Machine-learning estimates for possibly hypothetical materials (not simulated directly).

According to ML-r²SCAN+rVV10 with HSE06 band edges, ScN(001) (rock salt type) with a Pb(111) overlayer has a Schottky barrier height for electrons of -0.18 eV.
At the ML-r2SCAN level, K2MgSe4Sn (110) in I-42m shows a VBM depth below vacuum of 3.82 eV.
According to ML-r²SCAN+rVV10, the (10-10) surface of InI3 in P-3c1 has a VBM depth below vacuum of 6.61 eV.
At the ML-r2SCAN level, Mg7Si2Sr3 in R-3m shows a modulus of rigidity (G) of 24.3 GPa.